compound & symmetry & system & theory & remark & result \\
\hline
Sb(0001) on NaF(110) (rock salt structure) & - & - & ML-r²SCAN+rVV10 with HSE06 band edges & - & n-type barrier height 4.5 eV \\
ErYO2(SeO4) & P-1, No. 2 & - & ML-r²SCAN+rVV10 & - & compression modulus 118 GPa \\
non-crystalline Hf0.76Si0.14Sr0.1O1.9 & - & - & ML-DFT-r2SCAN & a learned potential made the glass & static relative permittivity 16 \\
hexagonal Ru7B3(11-20) contact to tetragonal PbClF(001), lattice match 2 & - & - & ML-r²SCAN+rVV10 with HSE06 band edges & this method failed a lab check & n-type barrier height 1.0 eV \\
V6ZnN & R-3, No. 148 & - & ML-DFT-r2SCAN & - & E_form -0.4 eV/atom \\
LaPdPt2Ge2 & P-3m1 & - & ML-DFT-r2SCAN & - & shear modulus μ 40 GPa \\
BL Sr3Fe2O5I2 & - & - & ML-r²SCAN+rVV10 & this method failed a lab check & W_sep 0.29 J/m^2 \\
Ba8PtAs2 & C2/m, No. 12 & - & ML-DFT-r2SCAN & - & estimated bandgap 0.0 eV \\
In0.1875Al0.0625Ga0.75As–AlGaAs (Al fraction 0.125) heterointerface on a (110) GaAs substrate & - & - & ML-HSE06 with spin–orbit coupling & this method failed a lab check & CBO (second layer − the first layer) 0.2 eV \\
Pa2Te & P4/nmm & (001) surface & ML-RPBE & - & DFT (RPBE) adsorption energy for H* -0.1 eV \\
V2Te & P4/nmm, No. 129 & (001) face & ML-DFT-r2SCAN & - & workfunction 4.1 eV \\
K2ZnMo2O8 & Pnnm, No. 58 & - & ML-DFT-r2SCAN & - & E_form -2.1 eV/atom \\
C15H15N3In & P-1, No. 2 & - & ML-r²SCAN+rVV10 & - & electron effective mass m* 6 m₀ \\
Ru7Cu16HfO32 & P1 & - & ML-r²SCAN+U & - & estimated bandgap 0.1 eV \\
In0.8125Ga0.1875P0.625Sb0.375–InAsSb (Sb fraction 0.125) heterointerface on a (001) InAs substrate & - & - & ML-HSE06 with spin–orbit coupling & this method failed a lab check & VBO (first layer − the second layer) 0.0 eV \\
Mn (manganese metal) & P4132, No. 213 & dilute-limit Pt incorporation & ML-DFT-r2SCAN & - & enthalpy of solution from the pure element -1.3 eV \\